Estimated by a model fitted to DFT

P6/mmm YB2(10-11) on Pm-3m MgAg(100) by ML-r2SCAN+rVV10 => W_sep 2.14 J/m²